Cr3Si on amorphous HfO2
functional: ML-DFT-r2SCAN
remark: a learned potential made the glass; this method failed a lab check
Φm,eff: 3.98 eV

Al₄F₂₄K₉Na₃ (space group Cm, #8), Sn replacing Na, in the growth regime where the defect forms most readily
functional: ML-r2SCAN with HSE06 band edges
remark: further charges may be stable
midgap formation energy: 0.44 eV

F₄K₂S₂Te (space group I4/m, #87)
functional: ML-DFT-r2SCAN
predicted band gap: 2.49 eV

As₆Ga₃Tc₄Te₅(121) slab (space group P1, #1)
functional: ML-RPBE
RPBE adsorption energy of CO: -1.25 eV

ZnCd4S5 (space group I-4m2), Cd and Zn on each other's sites, charge: 0
functional: ML-r2SCAN+rVV10
formation energy of a close antisite pair: -0.08 eV

I₂O₁₄Zn₆ (space group P1̄, #2), neutral O vacancy, at the O-rich extreme
functional: ML-DFT-r2SCAN
defect formation enthalpy ΔHf: 0.07 eV

single-layer MoSi₂N₄/HfN(100) interface
functional: ML-r2SCAN+rVV10 with HSE06 band edges
remark: this method failed a lab check
Ec − EF at the interface: -0.15 eV

Cl₄MnO₁₂Pd (space group I4̄, #82)
functional: ML-r2SCAN+rVV10
electron effective mass m*: 9.4 m_e